Estimates, from a fitted model

For each compound: ML-estimated total thermal conductivity [W/(cm K)]; ML-estimated Debye temperature [K]; ML-estimated bulk modulus [GPa]
Bi0.87Sb0.13 | 0.086 125 34
Mg2Si5 | 0.063 495 67
BiCoS | 0.0330 289 100
Tl₂Bi₂H₁₀SeO₁₄ | 0.0087 241 41
ZnSiAs₀.₁₆P₁.₈₄ | 0.141 454 90
YBiTe2O | 0.0121 183 49
tetragonal LiBiSO [P4/nmm] | 0.0144 250 59
MgSnP₂ | 0.078 346 63
cubic Ni₃Sb₄Nb₃ [I4̄3d] | 0.0450 326 130
RbI₀.₁₈Br₀.₈₂ | 0.0175 129 14
InH₅Se₂O₈ | 0.0133 287 26
Li₀.₈₃Ag₀.₁₇InSe₂ | 0.0219 210 36
RbBa₂F₅ | 0.0171 250 42
KEr(WO₄)₂ | 0.0292 316 110
Mn₃Ge₂Se₆ | 0.0273 196 38
RbBa0.03Ca0.97F3 | 0.0275 360 49
AsCl₅ (arsenic pentachloride) | 0.0133 149 7.6
ZrScSb | 0.133 275 90
Ag2MgGeS4 | 0.0066 247 58
orthorhombic BaAg₂SiSe₄ [I222] | 0.00477 176 41
Tl₃SbSe₃ | 0.00318 107 19
Cs₃Au₂I₆Cl₃ | 0.00392 104 13
RbNa8Er3Te3Se6 | 0.0102 205 30
NiPN | 0.191 578 160